These calculated values have been blurred a little, so none is exact.

Evaluating the binding energy (positive if they attract) (F_O(-1) + F_O(+1) → F_O–F_O(0)) for a F–F defect pair (FO–FO) in zircon-type hafnium(IV) silicate (remark: F_O–F_O(0) has rearranged away from the named sites; the host may rearrange around F_O–F_O(0); the host may rearrange around F_O(-1)) with approximate PBE0 gives 1.25 eV.
Within approximate r2SCAN with HSE06 band edges, the hole barrier for a film of Co2Si on BeTe (001) (remark: this method failed a lab check: a barrier's change between two contacts on one III–V crystal; this method failed a lab check: a barrier's change between two nitrides or other such compounds on Si or Ge) comes to 0.48 eV.
Density functional theory with approximate DFT-HSE06 puts the transition level below conduction band (+1/0) for a Hf–Si defect pair (HfSi–SiN) in β-trisilicon tetranitride at about 2.36 eV.
According to approximate DFT-r2SCAN, the segregation energy (from the interior of Ge) for In_Ge or In_Si at the Ge/Si(001) interface (2D concentration of 0.84×10¹⁴ atoms per cm²) equals 0.08 eV.
